Estimates for ideal, clean interfaces

Crystal; Theory; Remark; Ideal work of separation (W_sep) [J m⁻²]
tetragonal Ba2CaWO6(110) on zinc-blende ZnTe(100); ML-r2SCAN+rVV10; -; 1.19
P6/mmm LaZn5(10-10) on P4/nmm LaOCl(001); ML-r2SCAN+rVV10; this method failed a lab check: work of separation; 0.62
hexagonal Mo2GaC(10-10) on tetragonal Mo3B2(100); ML-r2SCAN+rVV10; -; 3.29
orthorhombic Fe3C(010) on tetragonal YPO4(110); ML-r2SCAN+rVV10; this method failed a lab check: work of separation; 0.91
bcc Nb(110) on cubic OsSi(100); ML-r2SCAN+rVV10; this method failed a lab check: work of separation; 5.25
cubic Fe(111) on trigonal Nd2O2Se(0001); ML-r2SCAN+rVV10; this method failed a lab check: work of separation; 2.07
CsCl-type YbPd(110) on hexagonal Sc2O2S(0001); ML-r2SCAN+rVV10; this method failed a lab check: work of separation; 1.04
L12 ScRh3(100) on tetragonal SrMoO4(101); ML-r2SCAN+rVV10; this method failed a lab check: work of separation; 0.99
cubic V3Sn(100) on hexagonal WC(11-20); ML-r2SCAN+rVV10; -; 5.4
body-centered tetragonal In(110) on cubic CsHgF3(100); ML-r2SCAN+rVV10; this method failed a lab check: work of separation; 1.35
orthorhombic Ag3Sn(001) on tetragonal W2B(101); ML-r2SCAN+rVV10; -; 2.67
chalcopyrite CuInTe2(001) on tetragonal MgF2(100); ML-r2SCAN+rVV10; -; 0.26
fcc Pt(111) on cubic BaNbO3(111); ML-r2SCAN+rVV10; -; 4.28
tetragonal TiAl(101) on cubic BaF2(111); ML-r2SCAN+rVV10; this method failed a lab check: work of separation; 0.69
rhombohedral Sr2NBr(10-14) on tetragonal Sm2O2Te(103); ML-r2SCAN+rVV10; -; 0.99
orthorhombic TiGe2(111) on cubic Ca3BiN(100); ML-r2SCAN+rVV10; this method failed a lab check: work of separation; 1.54